Estimated by a model fitted to DFT

Compound, Functional, Remark, Result
Tb(10-11)/ZnGeN2(100) stack, ML-predicted r²SCAN+rVV10, this method failed a lab check: work of separation, work of interfacial separation 3.21 J m-2
Ra(100)/BeTe(100) stack, ML-predicted r²SCAN+rVV10, this method failed a lab check: work of separation, work of interfacial separation 0.96 J m-2
HfSe3(101)/Ge(100) stack, ML-predicted r²SCAN+rVV10, -, work of interfacial separation 0.81 J m-2
CuAu(001)/TiTc(111) stack, ML-predicted r²SCAN+rVV10, -, work of interfacial separation 4.24 J m-2
monoclinic HfZrO4(001) [ferroelectric hafnia (100)]/Lu2Ti2O7(100) stack, ML-predicted r²SCAN+rVV10, -, work of interfacial separation 2.22 J m-2
KTbS2(0001)/Ag2O3(110) stack, ML-predicted r²SCAN+rVV10, -, work of interfacial separation 0.95 J m-2
Ti3InN(100)/AgGaS2(101) stack, ML-predicted r²SCAN+rVV10, this method failed a lab check: work of separation, work of interfacial separation 2.39 J m-2
Ti5Si3(10-10)/PtCoO2(0001) stack, ML-predicted r²SCAN+rVV10, -, work of interfacial separation 7.01 J m-2
Mo(110)/NbO(100) stack, ML-predicted r²SCAN+rVV10, -, work of interfacial separation 4.63 J m-2
LaCuO2(01-12)/Gd3BiO3(100) stack, ML-predicted r²SCAN+rVV10, -, work of interfacial separation 1.28 J m-2
Al(100)/Y2C3(100) stack, ML-predicted r²SCAN+rVV10, -, work of interfacial separation 1.76 J m-2
V(110)–LaOCl(001) interface, ML-predicted r²SCAN+rVV10, this method failed a lab check: a work of adhesion's change between two substrates, work of separation (WoS) 0.94 J m-2